Surrogate-model predictions (not calculations):

cubic SrF$_{2}$(110) on a cubic ScPdSb(110) substrate
functional: ML-r²SCAN+rVV10 with HSE06 band edges
valence offset (film less substrate): -6.89 eV

Fm-3m CrN(100) on Pm-3m KMgF3(100)
functional: ML-r²SCAN+rVV10 with HSE06 band edges
valence offset (film less substrate): 5.70 eV

hexagonal Si$_{3}$N$_{4}$(10$\bar{1}$0) on a tetragonal InGaP$_{2}$(001) [zincblende (100)] substrate, coincidence cell 4
functional: ML-r²SCAN+rVV10 with HSE06 band edges
valence offset (film less substrate): -1.32 eV

trigonal CaCd$_{2}$As$_{2}$(0001) on a Cs$_{2}$SBr$_{6}$(111) (Fm$\bar{3}$m) substrate
functional: ML-r²SCAN+rVV10 with HSE06 band edges
valence offset (film less substrate): 1.90 eV

Ia-3 La2O3(110) on P-4m2 AlGaAs2(100) [zincblende (110)], fit 2
functional: ML-r²SCAN+rVV10 with HSE06 band edges
valence offset (film less substrate): -2.90 eV

I41/amd ScPO4(110) on Pnnm RuP2(010)
functional: ML-r²SCAN+rVV10 with HSE06 band edges
valence offset (film less substrate): -3.39 eV

C-type Gd$_{2}$O$_{3}$(110) on a tetragonal BaS$_{3}$(001) substrate, coincidence cell 2
functional: ML-r²SCAN+rVV10 with HSE06 band edges
remark: 4f levels left out
valence offset (film less substrate): -0.93 eV

stannite Cu$_{2}$CdGeTe$_{4}$(001) on an orthorhombic SrHfO$_{3}$(001) substrate
functional: ML-r²SCAN+rVV10 with HSE06 band edges
valence offset (film less substrate): 2.87 eV